Machine-learning estimates, not calculations

4H-SiC, Zn substituting for Si immediately neighbouring interstitial C by surrogate HSE06 => complex binding energy, Zn_Si(0) + C_i(+2) → Zn_Si–C_i(+2) 2.63 eV
monoclinic HfO2, nearest-neighbor pair of yttrium substituting for hafnium and manganese on the hafnium site by estimated HSE06 => binding energy with pair and constituents neutral 1.02 eV